Machine-learning estimates, not calculations

Task: estimate the surrogate r2SCAN+rVV10 result for Pnma Ir2Si(010) on I41/a SrMoO4(001) (remark: this method failed a lab check: work of separation).
Answer: work of separation 0.69 J/m²

Q: What does surrogate r2SCAN+rVV10 give for CaO(100) on top of Ba2PbO4(001)?
A: The work of separation is 0.66 J/m².

Q: What does surrogate r2SCAN+rVV10 give for Ta(111) on top of WSi2(110)?
A: The work of separation is 4.9 J/m².

Q: What does surrogate r2SCAN+rVV10 give for cubic TaN(100) on top of LaZn(110)?
A: The work of separation is 2.18 J/m².

Task: estimate the surrogate r2SCAN+rVV10 result for Os(0001)/AlN(10−10) (remark: this method failed its lab check).
Answer: work of separation 2.95 J/m²

Q: What does surrogate r2SCAN+rVV10 give for YAlO3(001) on top of MgTe2(100)?
A: The work of separation is 0.48 J/m².

Q: What does surrogate r2SCAN+rVV10 give for R-3m MoB2(10-14) on Pnma Ca2Ge(001) (remark: this method failed a lab check: work of separation)?
A: The work of separation is 2.36 J/m².

Task: estimate the surrogate r2SCAN+rVV10 result for cubic CdS(100) on top of cubic CdSe(110).
Answer: work of separation 0.57 J/m²

Task: estimate the surrogate r2SCAN+rVV10 result for cubic La(111) on top of Tc(10-11).
Answer: work of separation 3.54 J/m²

Task: estimate the surrogate r2SCAN+rVV10 result for SmSI(0001) on top of KTbS2(0001).
Answer: work of separation 0.24 J/m²

Task: estimate the surrogate r2SCAN+rVV10 result for NbSe2(0001) on top of SrNb4O6(001).
Answer: work of separation 1.49 J/m²

Q: What does surrogate r2SCAN+rVV10 give for LaCuO3(01-12) on top of ZrRh3(100)?
A: The work of separation is 6.02 J/m².

Q: What does surrogate r2SCAN+rVV10 give for Pnma NiSi(001) on Fm-3m LaTe(100)?
A: The work of separation is 1.65 J/m².

Task: estimate the surrogate r2SCAN+rVV10 result for Pm-3n V3Sb(100) on P4/mbm RbAlF4(001) (remark: this method failed a lab check: work of separation).
Answer: work of separation 0.27 J/m²

Task: estimate the surrogate r2SCAN+rVV10 result for LaSe(100) on top of Ti3SiC2(10-12).
Answer: work of separation 1.58 J/m²

Task: estimate the surrogate r2SCAN+rVV10 result for PrMg(111) on top of PrCd(110).
Answer: work of separation 1.9 J/m²

Task: estimate the surrogate r2SCAN+rVV10 result for Mo(110) on top of ScNbO4(110) (remark: this method failed a lab check: work of separation).
Answer: work of separation 1.62 J/m²

Task: estimate the surrogate r2SCAN+rVV10 result for P42/mnm RuO2(110) on Pm-3n W(100).
Answer: work of separation 4.32 J/m²

Q: What does surrogate r2SCAN+rVV10 give for Re(0001) on top of K2Se(111) (remark: this method failed a lab check: work of separation)?
A: The work of separation is 0.58 J/m².

Task: estimate the surrogate r2SCAN+rVV10 result for Pb(100) on top of Sc4C3(110) (remark: this method failed a lab check: work of separation).
Answer: work of separation 1.6 J/m²

Q: What does surrogate r2SCAN+rVV10 give for Pm-3m BaNbO3(110) on Pm-3m LuPd(100)?
A: The work of separation is 2.6 J/m².

Task: estimate the surrogate r2SCAN+rVV10 result for tetragonal MoO2(100) on top of CdO(100) (remark: this method failed a lab check: work of separation).
Answer: work of separation 0.58 J/m²

Q: What does surrogate r2SCAN+rVV10 give for Cu15Si4(100) on top of LiPb(10-11)?
A: The work of separation is 1.82 J/m².

Task: estimate the surrogate r2SCAN+rVV10 result for FePt(101) on top of ScB2(11-20).
Answer: work of separation 3.67 J/m²